Machine-learning estimates, not calculations

Within estimated HSE, P on Al's site next to interstitial F in α-Al2O3 (space group R-3c) is found to have a binding energy (positive if they attract) (P_Al(-2) + F_i(-1) → P_Al–F_i(-3)) of -0.06 eV.

The Hf–As complex (HfGa–AsN) in hexagonal GaN was studied in ML-estimated HSE, where its binding energy (positive if they attract) (Fermi level at the conduction band's bottom) equals -0.17 eV.